Machine-learning estimates, not calculations

surrogate HSE06 gives a pair made of interstitial vanadium and Hf-site Si in ferroelectric orthorhombic HfO₂ (remark: shallow levels aren't counted) a charge-state transition level (4+/3+) referenced to the VBM of 0.37 eV.